A fitted model's guesses for known or invented materials (not calculations):

[ML-DFT (r2SCAN)] rhombohedral Gd16Bi15PO48 in #146, at 300 K: monoisotopic lattice thermal conductivity = 1.51 W/(m K)
[ML-DFT (r2SCAN)] tetragonal Mn9Cr12Sn24IrRu2 in #123: ω_p = 2.51 eV
[ML-hybrid DFT (HSE06)] trigonal Bi2S2Te in #164, (0001) facet, from the bulk band edges: ionization potential (IP) = 6.06 eV
[ML-r²SCAN+rVV10 with HSE06 band edges] monolayer MoSi2N4/NbN(100) (remark: this method failed a lab check): barrier height Φ_Bn = -0.15 eV
[ML-r²SCAN+rVV10 with HSE06 band edges] orthorhombic Ga2Te5 in #36, Te-site Bi, in the growth that favours it most (remark: further charges may be stable): midgap formation energy = 0.60 eV
[ML-DFT (r2SCAN)] SrCu6Al4 in P-6m2: electrical resistivity at 300 K = 12.2 uOhm cm
[ML-DFT (r2SCAN)] tetragonal HgGaAlGeAs4 in #111: predicted electronic band gap = 0.09 eV
[ML-r²SCAN+rVV10] triclinic SnNb2O5 in #1: E_f = -2.49 eV per atom
[ML-RPBE] Zr3RhC in Cmcm, (001) surface: *CH3 adsorption energy ΔE from RPBE = -0.13 eV
[ML-r²SCAN+rVV10 with HSE06 band edges] F-43m BN(110) on Fd-3m Si(111): VBM of BN relative to Si = -2.68 eV
[ML-r²SCAN+U] monoclinic Zn2CrF6 in #14: electron effective mass m* = 0.56 m0
[an ML model of the study of a defect (r²SCAN, against HSE06's band edges)] InGa2N3 in Cmc21, Be on Ga's site (remark: further charges may be stable): ΔH_f of the defect at E_F = E_VBM + E_g/2 in its most favorable growth limit = 1.76 eV
[ML-r²SCAN+rVV10] orthorhombic Cs2CoTeSe in #72 (remark: without LO-TO splitting): maximum zone-center phonon frequency (no LO-TO splitting) = 227 cm-1
[ML-RPBE] rhombohedral Ta2Al4C5 in #166, (10-17) facet: nitrogen adsorption energy calculated with the RPBE functional = -0.22 eV
[ML-hybrid DFT (HSE06)] ScInS3 in Cmc21, Zn on Sc's site (remark: further charges may be stable): trap level E_t − E_v (0/−1) = 0.28 eV
[ML-r²SCAN+rVV10] hexagonal Zr(10-11) on top of hexagonal MoN(11-20) (remark: this method failed a lab check): work of separation (WoS) = 4.95 J m-2
[ML-r²SCAN+rVV10] rock-salt KF(100) on top of cubic ScN(100) (remark: this method failed a lab check): work of separation (WoS) = 0.45 J m-2
[ML-r²SCAN+rVV10] cubic CdS(110) on top of zinc-blende ZnTe(100), lattice match 2 (remark: this method failed a lab check): work of separation (WoS) = 0.64 J m-2
[ML-r²SCAN+rVV10] anti-CdI2-structured Ta2C(01−12)–Ni(111) interface (remark: this method failed a lab check): interfacial cleavage energy = 4.17 J m-2
[ML-r²SCAN with hybrid band edges] a-Hf0.6B0.4O1.8/GaN insulator-semiconductor interface (remark: a learned potential made the glass; this method failed a lab check): electron tunneling barrier = 2.59 eV
[ML-HSE06 + spin-orbit coupling] InGaAs (In fraction 0.1875)/AlAsP (P fraction 0.375) heterojunction grown on Al0.5625Ga0.4375As(001) (remark: this method failed a lab check): VBM of In0.1875Ga0.8125As relative to AlAs0.625P0.375 = 0.77 eV
[ML-DFT (r2SCAN)] TaGa on amorphous ZrO2 (remark: a learned potential made the glass; this method failed a lab check): effective work function = 4.05 eV
[ML-r²SCAN with HSE06's shift] amorphous Ge–Si–Te–Se (25 at.% Ge, 4 at.% Si, 22 at.% Te and 49 at.% Se) (remark: a learned potential made the glass; this method failed a lab check): predicted E_Tauc = 1.15 eV
[ML-r²SCAN+rVV10] orthorhombic perovskite SmGaO3: E_f = -3.05 eV per atom